Machine-learning estimates, not calculations

Task: estimate the ML-predicted r2SCAN+rVV10 result for the Hf-terminated SrHfO₃(101)/Ba(110) interface (remark: this method failed a lab check: a work of adhesion's change between two substrates).
Answer: work of separation 1.42 J/m²

Task: estimate the ML-predicted r2SCAN+rVV10 result for Sr(101̄0) deposited on TiAl₃(001).
Answer: work of separation 1.69 J/m²